Formula  Symmetry  Theory  Remark  Result
ordered RhIn0.2Ga0.8  P4/mmm  ML-DFT (r2SCAN)  -  predicted VBM–CBM gap 0.00 eV
amorphous As41Ta19Se40  -  ML-r²SCAN+rVV10  a learned potential made the glass  formation energy -0.35 eV/atom